Rough figures, taken from calculations and perturbed at random

monoclinic HfO2 (P21/c), N substituting for O next to N in place of one O atom
functional: approximate HSE06
binding energy (positive if they attract) (N_O(+1) + N_O(+2) → N_O–N_O(+3)): 4.04 eV